amorphous Sb65Hf4Se19S12 was studied in ML-r2SCAN with HSE06's shift (remark: a learned potential made the glass; this method failed a lab check), where its estimated Tauc band gap equals 0.44 eV.
amorphous (ZnO)$_{0.55}$(WO$_{3}$)$_{0.24}$(HfO$_{2}$)$_{0.21}$ was studied in ML-r2SCAN with HSE06's shift (remark: a learned potential made the glass; this method failed a lab check), where its estimated Tauc band gap equals 4.05 eV.
Within ML-r2SCAN with HSE06's shift, YSiAlON glass (16.2 at.% Y, 13.8 at.% Si, 9.5 at.% Al, 49.7 at.% O and 10.9 at.% N) (remark: a learned potential made the glass; this method failed a lab check) is found to have an estimated Tauc band gap of 4.93 eV.
amorphous (ZnO)$_{0.58}$(SiO$_{2}$)$_{0.27}$(WO$_{3}$)$_{0.15}$ was studied in ML-r2SCAN with HSE06's shift (remark: a learned potential made the glass; this method failed a lab check), where its estimated Tauc band gap equals 4.20 eV.
Within ML-r2SCAN with HSE06's shift, amorphous (Ta$_{2}$O$_{5}$)$_{0.493}$(SiO$_{2}$)$_{0.418}$(TiO$_{2}$)$_{0.09}$ (remark: a learned potential made the glass; this method failed a lab check) is found to have an estimated Tauc band gap of 4.74 eV.
Within ML-r2SCAN with HSE06's shift, amorphous (SiO$_{2}$)$_{0.5}$(TiO$_{2}$)$_{0.31}$(Al$_{2}$O$_{3}$)$_{0.155}$(B$_{2}$O$_{3}$)$_{0.036}$ (remark: a learned potential made the glass; this method failed a lab check) is found to have an estimated Tauc band gap of 4.53 eV.
amorphous As$_{9}$Se$_{69}$S$_{22}$ (at.%) was studied in ML-r2SCAN with HSE06's shift (remark: a learned potential made the glass; this method failed a lab check), where its estimated Tauc band gap equals 1.61 eV.
amorphous Ag$_{35}$Sn$_{31}$Se$_{34}$ (at.%) was studied in ML-r2SCAN with HSE06's shift (remark: a learned potential made the glass; this method failed a lab check), where its estimated Tauc band gap equals 0.73 eV.
Within ML-r2SCAN with HSE06's shift, amorphous Te$_{0.67}$P$_{0.26}$Al$_{0.07}$O$_{0.96}$N$_{0.76}$ (remark: a learned potential made the glass; this method failed a lab check) is found to have an estimated Tauc band gap of 2.77 eV.
amorphous Al$_{0.58}$Hf$_{0.42}$O$_{1.44}$N$_{0.18}$ was studied in ML-r2SCAN with HSE06's shift (remark: a learned potential made the glass; this method failed a lab check), where its estimated Tauc band gap equals 4.76 eV.
amorphous Mg56Si44 oxynitride with 46% N was studied in ML-r2SCAN with HSE06's shift (remark: a learned potential made the glass; this method failed a lab check), where its estimated Tauc band gap equals 4.43 eV.
Within ML-r2SCAN with HSE06's shift, amorphous Sb25Si23Te43S9 (remark: a learned potential made the glass; this method failed a lab check) is found to have an estimated Tauc band gap of 0.92 eV.
Within ML-r2SCAN with HSE06's shift, amorphous Si50B46Fe4 oxide (remark: a learned potential made the glass; this method failed a lab check) is found to have an estimated Tauc band gap of 6.31 eV.
amorphous Te83Mo11Nb6 oxide was studied in ML-r2SCAN with HSE06's shift (remark: a learned potential made the glass; this method failed a lab check), where its estimated Tauc band gap equals 3.46 eV.
Within ML-r2SCAN with HSE06's shift, amorphous Si51Mg34Ba15 oxynitride with 46% N (remark: a learned potential made the glass; this method failed a lab check) is found to have an estimated Tauc band gap of 4.43 eV.
Within ML-r2SCAN with HSE06's shift, amorphous Sn13Sb9Ge3Se75 (remark: a learned potential made the glass; this method failed a lab check) is found to have an estimated Tauc band gap of 1.24 eV.